Approximate values from a learned model for possibly hypothetical materials.

ML-r2SCAN+U run on Na₃Ni₂O₆Ta in C2/m finished: enthalpy of formation = -2.14 eV per atom